Estimates, from a fitted model

Columns: ML-estimated energy gap [eV]; ML-estimated average atomic volume [Å³ per atom]; ML-estimated formation enthalpy [eV per atom]; ML-estimated total thermal conductivity [W/(m K)]; ML-estimated bulk modulus K [gigapascals]
Co0.96Mg0.04As3 = 0.38 17.3 -0.25 10.0 120
LiBa3O4 = 3.89 18.4 -2.67 1.44 72
TmTiO3 = 1.33 11.4 -3.59 3.24 170
NaLiSrS2 = 4.04 22 -1.80 2.64 43
NbCsO2 = 1.55 17.0 -2.29 4.21 90
MnMgP2O7 = 6.05 11.1 -2.71 2.78 90
K4As3BiSe7 = 1.15 30 -0.69 0.52 20
K2Ga3AgSe6 = 1.94 27 -0.91 0.71 28
BaY1.8Sc0.2NiO5 = 2.34 13.5 -3.10 2.40 130
Li3SbB0.0472La0.0118O4.089 (P2/c) = 4.66 9.5 -2.13 3.36 90
Cu0.33Rb0.22Ag0.4InTe2 = 0.89 32 -0.42 0.76 28
Ba2Rb4S11 (P-1) = 2.72 29 -1.16 0.82 20
Ni0.95Cd0.05I2 = 2.15 30 -0.34 1.89 19
In2Ag2GeTe6 = 0.86 31 -0.26 0.64 29
BaZr0.99V0.01O3 = 4.31 14.7 -3.69 6.8 160
Na2CdGe2Se5.76S0.24 (Cc) = 2.31 27 -0.70 0.73 24
In1.88Bi0.084Dy0.028S3 (P-3m1) = 2.12 23 -0.72 1.30 53
CsCo2B3O7 = 3.42 13.1 -2.20 3.21 58
BaLa0.1Nd0.9Mn2O5 = 1.57 13.5 -2.78 2.66 120
K2PdI6 = 1.11 38 -0.83 0.69 14
Bi1.3Sb0.7Te3 = 0.15 33 -0.15 1.23 37
S0.85Se0.15 = 2.41 26 -0.02 1.64 10
Ca0.08Mg0.92ClF = 8.50 16.7 -3.07 3.52 51
Rb3Cd2In5S11 = 2.71 27 -0.98 1.10 28